| Crystal | Functional | Interface energy [J/m²] |
|---|---|---|
| Si(110) with a TiN overlayer | ML-r2SCAN | 1.90 |